formula & symmetry & theory & remark & result \\
\hline
hexagonal BaLaNi$_4$Si$_2$ & P$\bar{6}$m2, no. 187 & ML-r2SCAN & - & absorption cross section per unit volume of a small sphere in water from 400 to 700 nm 23.0 μm²/μm³ \\
triclinic Hf$_2$Zr$_3$Al$_5$Cu$_5$S$_{20}$ & P1, no. 1 & ML-r2SCAN & - & energy span of the magnon dispersion 40 meV \\
Sc5Mg4Al & P4/mmm & ML-r2SCAN & - & magnetic moment 0.003 μB per atom \\
NiLaTeO6 & C2 & ML-r2SCAN & - & atomic volume 13.1 Å³ per atom \\
amorphous Si$_{0.34}$Ba$_{0.27}$P$_{0.26}$Al$_{0.13}$O$_{1.8}$ & - & ML-r2SCAN+rVV10 & a learned potential made the glass & average bond length 2.125 angstrom \\
IrPoBr6 & P2/c & ML-r2SCAN+rVV10 & - & saturation magnetization 0.020 T \\
Sn(100)/Hf$_2$Ge(112) & - & ML-r2SCAN+rVV10 & - & minimum atom–atom distance between film and substrate 2.82 angstrom \\
tetragonal LaZrZn$_2$ & P4/mmm, no. 123 & ML-r2SCAN & - & 550 nm reflectance 56.6 % \\
NbSe$_3$(001)/Ca(111) & - & ML-r2SCAN+rVV10 & - & contact potential 2.06 eV \\
tetragonal VZn$_9$Co$_3$ & P$\bar{4}$m2, no. 115 & ML-r2SCAN & - & second-order elastic constant C$_{11}$ 208 GPa \\
Li4Al3Ge3O12Br & P-43n & ML-r2SCAN & - & vibrational free energy at 200 K 70.0 meV per atom \\
orthorhombic TaRuIrPd & Pmmm, no. 47 & ML-r2SCAN & - & second-order elastic constant C$_{13}$ 216 GPa \\
monoclinic Rb$_2$Cu$_2$CeS$_4$ & C2/m, no. 12 & ML-r2SCAN & - & saturation magnetization 0.009 T \\
orthorhombic InCoRuPt & Pmmm, no. 47 & ML-r2SCAN & - & electronic DOS g(E$_F$) 0.490 per eV per atom \\
Ni3InS2 & Pmm2 & ML-r2SCAN & - & 450 nm reflectance 43.0 % \\
HfMnScW & F-43m & ML-r2SCAN & - & relative change in magnetic moment per unit volumetric strain, (dM/M)/(dV/V) 2.16 \\